{"compound": "CdSc2Sb6Te13", "space_group": "No. 11", "method": "ML-r2SCAN+rVV10", "formation energy per atom [eV/atom]": -0.44}
{"compound": "cubic CsF(100)/orthorhombic HfGeTe4(010) heterojunction, coincidence cell 2", "method": "ML-r2SCAN+rVV10 with HSE06 band edges", "valence-band edge of the film above that of the substrate [eV]": -2.69}
{"compound": "Sn2Ca2Se3O", "space_group": "No. 166", "system": "neutral Se vacancy, Se-rich", "method": "ML-r2SCAN+rVV10", "formation energy E_f [eV]": 2.95}
{"compound": "(0001) Pd10NiBi5Te7 surface", "space_group": "No. 156", "method": "ML-BEEF-vdW, on RPBE's structures", "BEEF-vdW nitrogen adsorption energy E_ads [eV]": 1.87}
{"compound": "Sr3P2H4", "space_group": "No. 33", "method": "ML-r2SCAN+rVV10", "modulus of rigidity [GPa]": 23.5}
{"compound": "HfCu4Si2", "space_group": "P42/mnm", "system": "(110) surface", "method": "ML-r²SCAN", "E_vac − EF [eV]": 4.43}
{"compound": "rhombohedral KTbS2(0001)/cubic Co(111) junction", "method": "ML-r2SCAN+rVV10", "remark": "this method failed a lab check", "work of separation per unit area [J/m²]": 0.44}
{"compound": "TlAuEr", "space_group": "No. 189", "method": "ML-r²SCAN", "incompressibility [GPa]": 89}
{"compound": "In0.6875Ga0.3125As/In0.3125Al0.6875As0.9375P0.0625 on In0.375Al0.625As(001)", "method": "ML-HSE06+SOC", "remark": "this method failed a lab check", "valence-band edge of the first layer above that of the second layer [eV]": 0.44}
{"compound": "Ta8SnZn15N24", "space_group": "No. 1", "method": "ML-r²SCAN", "formation energy per atom [eV/atom]": -0.64}
{"compound": "β-AlGaO3/β-Al1.5In0.25Ga0.25O3 on β-Al1.25In0.5Ga0.25O3(010)", "method": "an ML model of a dielectric-dependent hybrid+SOC", "remark": "this method failed a lab check", "conduction-band edge of the second layer above that of the first layer [eV]": -0.11}
{"compound": "orthorhombic Ca2Si(100) with a trigonal Ta2C(10-10) overlayer", "method": "ML-r2SCAN+rVV10 with HSE06 band edges", "remark": "this method failed a lab check", "n-type Schottky barrier height [eV]": 0.19}